A fitted model's guesses for real and hypothetical materials (not simulated directly)

Crystal & Symmetry & Functional & Electrical resistivity at 300 K [uOhm cm] \\
\hline
Ca₂InSn & P2₁/m & ML-GGA-PBEsol & 58 \\
BiNiSe & P2₁3 & ML-PBEsol + SOC & 43 \\
Y₄Sc₂Zn₃C₃ & C2/c & ML-r2SCAN meta-GGA & 138 \\
SmFeGa & Pnma & ML-r2SCAN meta-GGA & 110 \\
Hf₃AlN & Cmcm & ML-r2SCAN meta-GGA & 29 \\
Ca₂ReC₂ & Pnma & ML-r2SCAN meta-GGA & 50 \\
MgMn5Ga4Ge & C2/m & ML-GGA-PBEsol & 88 \\
Ca₃Rh₂Ga₃ & Pnma & ML-GGA-PBEsol & 72 \\
MgPd5 & P6/mmm & ML-r2SCAN meta-GGA & 17 \\
ZnSiP & Cm & ML-PBEsol + SOC & 52 \\
Ga₁₆Co₁₅Ge₄Ir₅ & Pca2₁ & ML-r2SCAN meta-GGA & 36 \\
Al₃In₂SnSe₂₁ & P222₁ & ML-r2SCAN meta-GGA & 155 \\
CoRhP & F4̄3m & ML-PBEsol + SOC & 6 \\
MgTaIr₂ & I4/mmm & ML-PBEsol + SOC & 14 \\
NaPt₂ & Fd3̄m & ML-r2SCAN meta-GGA & 16 \\
Mg₃Sc₂Ti₂Tc₁₅N₂₀ & P4̄3m & ML-r2SCAN meta-GGA & 73 \\
Au₅B₂ & C2/c & ML-r2SCAN meta-GGA & 32 \\
MnNi₇Ge₃B & Pm3̄n & ML-GGA-PBEsol & 58 \\
Sc₃Cu₂S & P3̄m1 & ML-r2SCAN meta-GGA & 67 \\
BaCa₂Zn₂Ni₄P₁₂ & R3 & ML-r2SCAN meta-GGA & 65 \\
SmMgCu & Imm2 & ML-r2SCAN meta-GGA & 50 \\
SrScPt₂Al & I4̄m2 & ML-GGA-PBEsol & 31 \\
Zr4GeC3 & C2 & ML-r2SCAN meta-GGA & 34 \\
NdScNi & Pnma & ML-GGA-PBEsol & 130 \\